Machine-learning estimates, not calculations

According to ML-estimated HSE06, the Ga_Hf substitutional defect with As occupying one O site as its nearest neighbour in hafnon, HfSiO4 (remark: shallow levels aren't counted) has a thermodynamic charge transition level (+4/+2) from the valence band of 1.42 eV.